Surrogate-model predictions

* Fm-3m Au(111) on Fd-3m SrPd2(110): ML-estimated r²SCAN+rVV10 work of separation 2.4 J/m²
* Fddd TiSi2(010)/I4/mmm VNi3(101): ML-estimated r²SCAN+rVV10 work of separation 4.58 J/m²